Surrogate-model predictions

Within ML-estimated r2SCAN+rVV10, a film of Co (10-11) (P6_3/mmc) on Ni3C (10-14) (R-3c) is found to have a work of separation of 4.14 J/m². the La (111)–scheelite-type BaWO4 (101) interface was studied in ML-estimated r2SCAN+rVV10 (remark: this method failed a lab check: a work of adhesion's change between two substrates), where its work of separation equals 0.86 J/m².